Machine-learning estimates, not calculations

4H-silicon carbide, fluorine in an interstitial position complexed with vanadium in an interstitial position / surrogate hybrid DFT (HSE06) / binding energy (positive means attraction) for Fᵢ¹⁻ + vanadiumᵢ³⁺ → (Fᵢ-vanadiumᵢ)²⁺: 2.1 eV
monoclinic HfO2, first-neighbour pair formed by one Fe atom in place of a host Hf atom and O at an interstitial site / ML-predicted HSE06 / stabilization energy of the pair in Fe_Hf(0) + O_i(0) → Fe_Hf–O_i(0): 0.71 eV
anatase TiO2, complex of Ti at an interstitial site and one Be atom in place of a host Ti atom at nearest-neighbour separation / ML-estimated HSE06 / binding energy evaluated at mid-gap: 2.21 eV
monoclinic ZrO2 (P21/c), sodium on the zirconium site beside barium in place of one zirconium atom / ML-HSE06 / binding energy, neutral complex from neutral partners: 2.39 eV
tungstenite (WS2) (P63/mmc), single Zr atom replacing W with a single Re atom replacing W as its nearest neighbour / ML-predicted HSE06 / binding energy associated with Re_W(+1) + Zr_W(-1) → Re_W–Zr_W(0): 0.63 eV
zinc-blende ZnS, As on Zn's site next to N on S's site / ML-predicted HSE06 / binding energy (positive if they attract) (As_Zn(-1) + N_S(-1) → As_Zn–N_S(-2)): -0.08 eV
diamond cubic Si (Fd-3m), Pt_Si substitutional defect as a nearest neighbour of the Ni_i defect / ML-estimated HSE06 / pair binding energy (Pt_Si(0) + Ni_i(0) → Pt_Si–Ni_i(0)): 0.53 eV
bulk 2H-MoS2, Li-on-Mo substitution next to N at an interstitial site / surrogate HSE06 / energy released by the reaction Li_Mo(-1) + N_i(0) → Li_Mo–N_i(-1): 1.97 eV
InGaZnO4 (P2/m), W_In substitutional defect immediately neighbouring the Fe_In substitutional defect, an ordered alloy / estimated HSE06 / charge-neutral pair binding energy: 0.8 eV
diamond-cubic Ge (Fd-3m), Sb on the Ge sublattice with an interstitial K atom as its nearest neighbour / ML-predicted HSE06 / binding energy with the Fermi level at the conduction band's bottom: -0.07 eV
α-quartz SiO2, Sc at a Si site beside C in place of one O atom / ML-estimated HSE06 / binding energy (positive if they attract) (C_O(+1) + Sc_Si(-1) → C_O–Sc_Si(0)): 2.26 eV
wurtzite GaN, Mn on Ga's site next to Zn on Ga's site / ML-HSE06 / energy lowering upon pairing, Mn_Ga(-1) + Zn_Ga(-1) → Mn_Ga–Zn_Ga(-2): -0.48 eV
α-Al2O3 (R-3c), Be replacing an Al atom paired with Re on the Al site / ML-predicted HSE06 / binding energy of the neutral pair: 4.24 eV
fluorite CeO2, nearest-neighbour configuration of an interstitial H atom and an interstitial Fe atom / ML-estimated HSE06 / neutral binding energy: 0.34 eV
cubic InP (F-43m), complex of a nitrogen atom occupying a phosphorus site and a vacant phosphorus site / ML-HSE06 / binding energy (positive if they attract) (Fermi level at the conduction band's bottom): 0.16 eV
rock-salt MgO, Cd_Mg-Na_Mg complex / ML-HSE06 / binding energy for all-neutral constituents: 1.14 eV
wurtzite BeO, Ca on Be's site next to Si on Be's site / ML-estimated HSE06 / binding energy for Ca_Be(0) + Si_Be(-2) → Ca_Be–Si_Be(-2): 0.98 eV
bixbyite Sc2O3, Ca on Sc's site next to interstitial Mn / surrogate HSE06 / binding energy of the +3 complex: 1.41 eV
bulk hexagonal BN, B on N's site next to In on B's site / ML-HSE06 / fixed-charge binding energy (q = +2): 3.37 eV
zinc-blende CdTe, single P atom replacing Te with substitutional La on the Cd site as its nearest neighbour / surrogate HSE06 / binding energy of the 0 complex: 0.61 eV
Hf0.5Zr0.5O2 in hafnia's polar orthorhombic form, with Hf and Zr in alternate (001) planes, one Cu atom in place of a host Hf atom paired with the Mn_Hf substitutional defect at nearest-neighbour distance / estimated HSE06 / binding energy (positive if they attract) (Cu_Hf(-2) + Mn_Hf(-2) → Cu_Hf–Mn_Hf(-4)): -0.1 eV
zinc-blende GaAs (F-43m), first-neighbour pair formed by the Ti-on-Ga substitution and N on the As sublattice / estimated HSE06 / binding energy for N_As(0) + Ti_Ga(0) + e⁻ → N_As–Ti_Ga(-1): 0.34 eV
wurtzite AlN (P63mc), one Sn atom in place of a host Al atom in the first coordination shell of the N vacancy / estimated HSE06 / binding energy (positive if they attract) (Fermi level at the valence band's top): -1.28 eV
C (Fd-3m), one Sr atom in place of a host C atom and Ge on the C sublattice on neighbouring sites / ML-predicted HSE06 / binding energy (attraction positive) for Ge_C(0) + Sr_C(-1) → Ge_C–Sr_C(-1): 0.35 eV
rutile SnO2 (P42/mnm), complex of N at an O site and interstitial Cu / ML-estimated HSE06 / energy gain upon N_O(0) + Cu_i(+2) → N_O–Cu_i(+2): 0.41 eV
wurtzite ZnO, N_i defect adjacent to an extra Zn atom between lattice sites / estimated HSE06 / defect-pair binding energy for N_i(-1) + Zn_i(+2) → N_i–Zn_i(+1): 2.08 eV
β-Si3N4, C at a site normally held by N next to a single Zr atom replacing Si / ML-predicted HSE06 / complex binding energy with E_F at the valence band's top: -0.3 eV